Surrogate-model predictions

a rhombohedral RbYS2(0001)/cubic MgTe2(110) stack was studied in surrogate r²SCAN+rVV10, where its ideal work of separation (W_sep) equals 0.28 J/m².
a cubic BAs(110)/cubic AlP(110) stack was studied in surrogate r²SCAN+rVV10, where its ideal work of separation (W_sep) equals 1.44 J/m².
a cubic TbMg(111)/cubic TbHg(110) stack was studied in surrogate r²SCAN+rVV10, where its ideal work of separation (W_sep) equals 1.94 J/m².
a tetragonal SnO2(110)/orthorhombic Na2PtO2(001) stack was studied in surrogate r²SCAN+rVV10, where its ideal work of separation (W_sep) equals 1.13 J/m².